CoRhS3 (space group R-3) was studied in ML-DFT-HSE06, where its ε∞ equals 17. Within ML-r2SCAN and r2SCAN+rVV10, sodium octahydrotriborate (space group Pmn21) is found to have an ε∞ of 2.6. Within ML-DFT-r2SCAN, Cd2MgO6H6 (space group P21/c) is found to have an ε∞ of 3.1. BaMg2Sn4O11 (space group C2/c) was studied in ML-DFT-r2SCAN, where its ε∞ equals 3.5. Lu2KF7 (space group R-3m) was studied in ML-DFT-r2SCAN, where its electronic dielectric permittivity εel (r2SCAN meta-GGA) equals 2.2. Within ML-DFT-HSE06, La4H11C12NO2 (space group P-1) is found to have an ε∞ of 4.0. Within ML-DFT-HSE06, InAl3P4Se4S12 (space group P21/c) is found to have an ε∞ of 4.6. WLaBa2O6 (space group C2/m) was studied in ML-DFT-HSE06, where its ε∞ equals 4.5.